Within ML-r2SCAN+rVV10, P63/mmc C(0001) on I4/mmm K2MgH4(001) (remark: this method failed a lab check) is found to have a work of separation of 0.3 J/m².

glassy As–Te (25 at.% As and 75 at.% Te) was studied in ML-r2SCAN+D3 (remark: a learned potential made the glass), where its formation energy E_f equals 0.1 eV per atom.

BiGa2LuSe6 (space group No. 63) (calculated at 300 K) was studied in ML-r2SCAN+rVV10, where its κ_lat without phonon-isotope scattering equals 1.4 W m-1 K-1.

Within ML-DFT-HSE06, CaIn2ZrO6 (space group No. 146) is found to have a predicted energy gap of 4.4 eV.